Estimates for ideal, clean interfaces

At the estimated r²SCAN+rVV10 level, a L12 Ni<sub>3</sub>Si(111)/hexagonal CuS(0001) stack shows a work of separation of 1.99 J/m².
At the estimated r²SCAN+rVV10 level, a tetragonal CuAl<sub>2</sub>(211)/orthorhombic HfSi<sub>2</sub>(010) stack shows a work of separation of 3.23 J/m².
According to estimated r²SCAN+rVV10, a hcp Lu(0001)/trigonal ThCu<sub>2</sub>P<sub>2</sub>(0001) stack (remark: this method failed a lab check: work of separation) has a work of separation of 2.86 J/m².
According to estimated r²SCAN+rVV10, a loellingite FeAs<sub>2</sub>(101)/orthorhombic KNbO<sub>3</sub>(100) stack has a work of separation of 0.43 J/m².